Estimated by a model fitted to DFT

Compound & Functional & Remark & Work of separation W$_{sep}$ [J m⁻²] \\
\hline
cubic RuAl(111)/hexagonal CdSe(10$\bar{1}$0) junction & surrogate r2SCAN+rVV10 & this method failed a lab check: work of separation & 2.4 \\
layered LiNbO$_{2}$(0001)/cubic NaBr(100) junction & surrogate r2SCAN+rVV10 & - & 0.49 \\
P4/mmm TiAl(001) on I4mm Pb2ZrTiO6(100) [perovskite (110)] & surrogate r2SCAN+rVV10 & this method failed a lab check: work of separation & 3.13 \\
orthorhombic ZrSi(001)/orthorhombic Ag$_{2}$BaSnS$_{4}$(010) junction & surrogate r2SCAN+rVV10 & this method failed a lab check: work of separation & 1.48 \\
fcc Cu(100)/cubic MgAg(100) junction & surrogate r2SCAN+rVV10 & - & 2.3 \\
C15 PrMg$_{2}$(100)/tetragonal Zr$_{2}$Ni(110) junction & surrogate r2SCAN+rVV10 & - & 2.58 \\
CsCl-type ThTe(110)/orthorhombic Bi$_{2}$SiO$_{5}$(100) junction & surrogate r2SCAN+rVV10 & this method failed a lab check: work of separation & 3.37 \\
hexagonal TaB$_{2}$(10$\bar{1}$1)/tetragonal W$_{2}$B(211) junction & surrogate r2SCAN+rVV10 & - & 4.16 \\
P63/mmc LiO(0001) on P-3c1 Mg4Nb2O9(0001) & surrogate r2SCAN+rVV10 & - & 1.83 \\
Pmmn Cu3Sn(100) on Fm-3m Co(111) & surrogate r2SCAN+rVV10 & - & 3.04 \\
rhombohedral RbDyO$_{2}$(10$\bar{1}$4)/cubic ZnS(110) junction & surrogate r2SCAN+rVV10 & - & 0.69 \\
L12 CuAu$_{3}$(100)/D0a TaNi$_{3}$(001) junction & surrogate r2SCAN+rVV10 & - & 3.5 \\